Q: What does ML-HSE06 give for Ba3Zr2TiO9 (P3m1)?
A: The electronic part of the relative permittivity (ε_el) is 4.52.